Machine-learning estimates, not calculations

Compound, Theory, Interface separation energy [J m⁻²]
Be(0001) grown on ZrW₂(100), surrogate r²SCAN+rVV10, 4.13